# Machine-learning estimates for real and hypothetical materials (not simulated directly)

| Formula | Method | Remark | n-type Schottky barrier [eV] |
|---|---|---|---|
| monolayer GaS/Mo(110) interface | ML-r²SCAN+rVV10 with HSE06 band edges | this method failed a lab check | 0.82 |
| monolayer GaSe on Sb(01-12) | ML-r²SCAN+rVV10 with HSE06 band edges | this method failed a lab check | 0.86 |